Crystal & Theory & Free energy of segregation to grain boundaries [eV] \\
\hline
As impurity in Ta at T = 700 K & ML-r²SCAN & -1.44 \\